# Output of a DFT surrogate for known or invented materials (not first-principles results)

Crystal	Space group	System	Theory	Remark	Result
amorphous In2O3–Bi2O3–HfO2 (36.1 mol% In2O3, 27.9 mol% Bi2O3, 36.1 mol% HfO2)	-	-	ML-r²SCAN	a learned potential made the glass	static dielectric constant 21.1
β-AlGaO3/β-AlIn0.5Ga0.5O3 interface (substrate: β-Al0.75In0.5Ga0.75O3(001))	-	-	an ML model of a dielectric-dependent hybrid with spin–orbit coupling	this method failed a lab check	hole barrier from the first layer into the second -0.05 eV
amorphous Ti92Se8 oxide	-	-	ML-r²SCAN with HSE06's shift	a learned potential made the glass; this method failed a lab check	estimated Tauc gap 3.93 eV
single-layer GaSe/Bi(01-12)	-	-	ML-r²SCAN+rVV10 with HSE06 band edges	this method failed a lab check	electron barrier 0.80 eV
Ag1 La1 S1 Se1	R-3m, No. 166	-	ML-r²SCAN and r²SCAN+rVV10	-	static dielectric constant 15.4
fcc Rh	-	dilute-limit Sb incorporation	ML-r²SCAN	-	heat of solution from its element -0.50 eV
(131) Ni3 Pt2 Rh1 surface	Cmmm, No. 65	-	ML-RPBE	-	adsorption energy of CH3 by RPBE 0.74 eV
ScGa3	Pm-3m	-	ML-r²SCAN	without LO-TO splitting	highest zone-center phonon frequency 226 cm⁻¹
NiBeSiO4	Cm	-	ML-HSE06	-	estimated band gap 4.71 eV
amorphous Sb8B38C54 (at.%)	-	-	ML-r²SCAN	a learned potential made the glass	density 4.92 g/cm³
In0.1875Al0.3125Ga0.5As/ZnS0.25Se0.0625Te0.6875 interface (substrate: ZnSe0.5Te0.5(110))	-	-	ML-HSE06 with spin–orbit coupling	this method failed a lab check	electron barrier from the first layer into the second 0.56 eV
CaPuO2(AsO4)	P-1	-	ML-r²SCAN	-	hole mass 10.1 m_e
Li2ScAlS4	C2	Li on S's site	ML-r²SCAN with HSE06 band edges	further charges may be stable	transition level above valence band (+1/0) 2.53 eV
orthorhombic ErBiGeO5	Pbca, No. 61	Er/Ge site exchange, charge: 0	ML-r²SCAN	-	energy to exchange two nearby atoms 3.12 eV
Ag14 Ba6 La3 S30 Ta5	Cmm2, No. 35	-	ML-r²SCAN	-	hole mass 0.95 m_e
Ag2 Au1 Y2	I4/mmm, No. 139	Y_Ag–Ag_Y double antisite, charge: 0	ML-r²SCAN	-	energy to exchange two nearby atoms 1.94 eV